Estimated by a model fitted to DFT

{"formula": "Fe₄N (111)/SnSe (100) (Pnma) junction", "xc": "ML-r²SCAN+rVV10", "remark": "this method failed a lab check: work of separation", "interface separation energy [J m-2]": 1.96}
{"formula": "trigonal GeO₂ (101̄1)/RbTmO₂ (101̄4) junction", "xc": "ML-r²SCAN+rVV10", "interface separation energy [J m-2]": 1.3}
{"formula": "CaPtO₃ (001)/CaTe (100) junction", "xc": "ML-r²SCAN+rVV10", "interface separation energy [J m-2]": 1.08}
{"formula": "P21/c Pd7Se2(10-1) on Pm-3m LaCd(100)", "xc": "ML-r²SCAN+rVV10", "interface separation energy [J m-2]": 3.88}
{"formula": "Nb (110)/NiO (100) junction", "xc": "ML-r²SCAN+rVV10", "remark": "this method failed a lab check: work of separation", "interface separation energy [J m-2]": 1.4}
{"formula": "TiSi (210)/TmIn₃ (110) junction", "xc": "ML-r²SCAN+rVV10", "interface separation energy [J m-2]": 1.88}
{"formula": "Pm-3m ScRh3(111) on P6/mmm CoSn(0001)", "xc": "ML-r²SCAN+rVV10", "interface separation energy [J m-2]": 4.37}
{"formula": "Hf (0001)/IrSi (011) stack", "xc": "ML-r²SCAN+rVV10", "remark": "this method has passed no lab check, and failed one on pairs that react", "work of interfacial separation per unit area [J m-2]": 4.4}
{"formula": "R-3m BaTiF6(01-12) on Fm-3m TmN(100)", "xc": "ML-r²SCAN+rVV10", "interface separation energy [J m-2]": 0.72}
{"formula": "Hf₂Ge (101)/BaSnO₃ (100) junction", "xc": "ML-r²SCAN+rVV10", "remark": "this method failed a lab check: work of separation", "interface separation energy [J m-2]": 2.95}
{"formula": "NbO (100)/CoSi (100) junction", "xc": "ML-r²SCAN+rVV10", "interface separation energy [J m-2]": 4.34}
{"formula": "Cu (111)/KTaO₃ (110) stack", "xc": "ML-r²SCAN+rVV10", "remark": "this method failed a lab check: a work of adhesion's change between two substrates", "work of interfacial separation per unit area [J m-2]": 0.87}
{"formula": "P63mc Ru7B3(11-20) on P63/mmc Ti2AlC(0001)", "xc": "ML-r²SCAN+rVV10", "interface separation energy [J m-2]": 5.41}
{"formula": "P-3m1 Ba3MgNb2O9(10-12) on Fm-3m GeTe(100)", "xc": "ML-r²SCAN+rVV10", "interface separation energy [J m-2]": 0.74}
{"formula": "Cu₃Au (111)/GaN (101̄0) stack", "xc": "ML-r²SCAN+rVV10", "remark": "this method failed its lab check", "work of interfacial separation per unit area [J m-2]": 1.81}
{"formula": "SrTl (111)/Fe₃Al₂Si₄ (010) junction", "xc": "ML-r²SCAN+rVV10", "interface separation energy [J m-2]": 1.93}
{"formula": "HfH₂ (101)/CuGaSe₂ (103) junction", "xc": "ML-r²SCAN+rVV10", "remark": "this method failed a lab check: work of separation", "interface separation energy [J m-2]": 1.46}
{"formula": "Pm-3m HoHg(100) on Fm-3m Cu(111)", "xc": "ML-r²SCAN+rVV10", "interface separation energy [J m-2]": 2.96}
{"formula": "Ag (100)/YNiSb (110) junction", "xc": "ML-r²SCAN+rVV10", "remark": "this method failed a lab check: work of separation", "interface separation energy [J m-2]": 1.8}
{"formula": "InTe (100)/Ag₂BaS₂ (101̄1) junction", "xc": "ML-r²SCAN+rVV10", "remark": "this method failed a lab check: work of separation", "interface separation energy [J m-2]": 0.51}
{"formula": "CuTe (001)/Co₂MnGa (100) junction", "xc": "ML-r²SCAN+rVV10", "interface separation energy [J m-2]": 1.59}
{"formula": "P63/m Nb3Se4(10-10) on Imm2 Cu2SnTe3(010)", "xc": "ML-r²SCAN+rVV10", "interface separation energy [J m-2]": 0.93}
{"formula": "In (101)/HfB₂ (112̄0) junction", "xc": "ML-r²SCAN+rVV10", "interface separation energy [J m-2]": 2.27}
{"formula": "P-62m Pd2Si(10-10) on Fm-3m Pd(111)", "xc": "ML-r²SCAN+rVV10", "interface separation energy [J m-2]": 3.69}
{"formula": "Al (001)/La₂O₃ (0001) stack", "xc": "ML-r²SCAN+rVV10", "remark": "this method failed a lab check: a work of adhesion's change between two substrates", "work of interfacial separation per unit area [J m-2]": 1.11}
{"formula": "Y₂C₃ (110)/AcH₂ (111) junction", "xc": "ML-r²SCAN+rVV10", "interface separation energy [J m-2]": 1.45}
{"formula": "TiSb₂ (110)/Rh (111) junction", "xc": "ML-r²SCAN+rVV10", "interface separation energy [J m-2]": 3.47}
{"formula": "Rh(111) on Re-ended ReB2(0001) (rhenium diboride structure)", "xc": "ML-r²SCAN+rVV10", "remark": "this method has passed no lab check, and failed one on pairs that react", "work of interfacial separation per unit area [J m-2]": 5.39}
{"formula": "Ag (100)/CdSiAs₂ (110) junction", "xc": "ML-r²SCAN+rVV10", "remark": "this method failed a lab check: work of separation", "interface separation energy [J m-2]": 1.26}
{"formula": "Pnma IrSi(010) on P4/mmm TiAl(001)", "xc": "ML-r²SCAN+rVV10", "interface separation energy [J m-2]": 4.99}
{"formula": "YIr₂ (100)/MoSi₂ (001) junction", "xc": "ML-r²SCAN+rVV10", "interface separation energy [J m-2]": 4.09}
{"formula": "LiGa (110)/AlInAs₂ (001) [zincblende (100)] junction", "xc": "ML-r²SCAN+rVV10", "remark": "this method failed a lab check: work of separation", "interface separation energy [J m-2]": 1.19}